Neural-network predictions for real and hypothetical materials (not calculations)

crystal  space group  method  minimum unscreened plasma energy over polarizations [eV]
orthorhombic Sc₂As  Ccce, orthorhombic  ML-DFT (r2SCAN)  1.8
tetragonal Y₂HfCu  P4/mmm, tetragonal  ML-DFT (r2SCAN)  2.9
triclinic Zr₆TiSiGe₁₂Mo₁₁  P1̄, triclinic  ML-DFT (r2SCAN)  2.1
MnNiZn2  P4/mmm  ML-DFT (r2SCAN)  5.5
Zr2CoNb3Sn4  P-4m2  ML-DFT (r2SCAN)  1.8
orthorhombic Ru₆NiPt₅  Pmmn, orthorhombic  ML-DFT (r2SCAN)  3.7
BaLa5Pt6  Immm  ML-DFT (r2SCAN)  4.2
orthorhombic Mo₂CuPt  Pmmn, orthorhombic  ML-DFT (r2SCAN)  3.4
SrLa4Al5  P4/mmm  ML-DFT (r2SCAN)  2.3
tetragonal Y₂Pd₄GaAs₃  P4̄m2, tetragonal  ML-DFT (r2SCAN)  3.6
ZrTa2Pt4  I4/mmm  ML-DFT (r2SCAN)  3.4
tetragonal BaMg₂In₂  P4/nmm, tetragonal  ML-DFT (r2SCAN)  3.4
tetragonal La₄Tl₈AgPt₄Rh₃  I4̄m2, tetragonal  ML-DFT (r2SCAN)  2.4
tetragonal Mg₈CuZn₂  I4̄m2, tetragonal  ML-DFT (r2SCAN)  5.9
tetragonal La₃In₆GaCu₂Ni₁₂  P4/nmm, tetragonal  ML-DFT (r2SCAN)  2.3
orthorhombic WNiRhPt  Pmmm, orthorhombic  ML-DFT (r2SCAN)  4.3